Estimates, from a fitted model

# ML-estimated E_g [eV]; ML-estimated volume per atom [Å³]; ML-estimated melting point T_m [K]
monoclinic sodium samarium telluride NaSmTe₂ (P2₁/c, #14), 2.00 32.5 1525
CuIn₀.₉₄Tm₀.₀₆P₂Se₆, 1.48 23.8 935
HgSe₀.₁S₀.₉, 1.17 24.8 965
Tb2CdS4, 2.41 25.1 1760
Cs₂AgBiBr₅.₉I₀.₁, 2.16 36.4 818
Cd₂TeSe, 1.44 30.5 1370
K2Pd0.97Fe0.03Br4 (P4/mmm), 1.72 34.1 731
Al₅As₂P₃, 2.16 21.3 2173